These calculated values have been blurred a little, so none is exact

## α-quartz SiO2, extra, interstitial copper atom
approximate HSE06 results
remark: the host may rearrange around Cu_i(-1)
transition level above valence band (+1/-1): 6 eV

## polar orthorhombic HfO2, Ta on Hf's site next to Y on Hf's site
approximate HSE06 results
transition level above valence band (0/-1): 4.37 eV

## bixbyite Y2O3, Al on Y's site next to F on O's site
approximate HSE06 results
transition level above valence band (+1/0): 5.2 eV

## β-Ga2O3, complex of Fe substituting for Ga and Ge replacing a Ga atom
approximate HSE06 results
(+1/0) level measured from the valence band maximum: 3.37 eV